According to ML-DFT-r2SCAN, LaMn2P2 in I4/mmm has an interband imaginary permittivity ε″ at 3 eV of 10.
According to ML-DFT-r2SCAN, C1 Sn1 Zr3 in Cmmm has an interband imaginary permittivity ε″ at 3 eV of 14.
At the ML-DFT-r2SCAN level, In3 Y4 Zn1 in P4/mmm shows an interband imaginary permittivity ε″ at 3 eV of 14.
According to ML-DFT-r2SCAN, In4 La1 Sr3 in I4/m has an interband imaginary permittivity ε″ at 3 eV of 6.5.
At the ML-DFT-r2SCAN level, Cu1 Hg3 Se4 in F-43m shows an interband imaginary permittivity ε″ at 3 eV of 5.6.
According to ML-DFT-r2SCAN, Ag1 Cu2 Hf4 Y1 in Immm has an interband imaginary permittivity ε″ at 3 eV of 12.
At the ML-DFT-r2SCAN level, In1 Li2 Pd1 Pt1 in R3m shows an interband imaginary permittivity ε″ at 3 eV of 6.9.
At the ML-DFT-r2SCAN level, Ba1 Si2 Zn2 in I4/mmm shows an interband imaginary permittivity ε″ at 3 eV of 20.
According to ML-r2SCAN+rVV10, Ge2 Sb2 Sc5 in Cmce has an interband imaginary permittivity ε″ at 3 eV of 12.
At the ML-DFT-r2SCAN level, Ga4 Sn1 Zn1 in P6/mmm shows an interband imaginary permittivity ε″ at 3 eV of 6.5.
At the ML-DFT-r2SCAN level, Cu1 Ga3 Sr2 Ti4 in P-4m2 shows an interband imaginary permittivity ε″ at 3 eV of 11.
According to ML-DFT-r2SCAN, Y2Pd9Ca in P4/mmm has an interband imaginary permittivity ε″ at 3 eV of 17.
According to ML-DFT-r2SCAN, V5Nb4Zn in P4/mmm has an interband imaginary permittivity ε″ at 3 eV of 21.
According to ML-DFT-r2SCAN, Y3Pt2FeCa3 in P-62m has an interband imaginary permittivity ε″ at 3 eV of 7.3.
At the ML-DFT-r2SCAN level, YHf2Pd2 in I4/mmm shows an interband imaginary permittivity ε″ at 3 eV of 9.
According to ML-DFT-r2SCAN, Y2MnAuC in P4/mmm has an interband imaginary permittivity ε″ at 3 eV of 9.
At the ML-r2SCAN+rVV10 level, Mo2RhSe6 in C2/m shows an interband imaginary permittivity ε″ at 3 eV of 13.
According to ML-DFT-r2SCAN, Ca3 Cd4 Ge4 in Immm has an interband imaginary permittivity ε″ at 3 eV of 23.
At the ML-DFT-r2SCAN level, Au2 Ba1 In2 in I4/mmm shows an interband imaginary permittivity ε″ at 3 eV of 7.2.
According to ML-DFT-r2SCAN, Lu1 Sc6 Se1 Si2 Te4 in I4/m has an interband imaginary permittivity ε″ at 3 eV of 9.
According to ML-DFT-r2SCAN, In3 Pd1 Pt5 Sc3 Y10 in P-4m2 has an interband imaginary permittivity ε″ at 3 eV of 10.
At the ML-DFT-r2SCAN level, Ag1 Ga8 Sr2 in P4/mmm shows an interband imaginary permittivity ε″ at 3 eV of 8.
At the ML-DFT-r2SCAN level, In3 N1 P1 Rh1 in P-3m1 shows an interband imaginary permittivity ε″ at 3 eV of 12.
At the ML-DFT-r2SCAN level, NiIr3 in C2/m shows an interband imaginary permittivity ε″ at 3 eV of 18.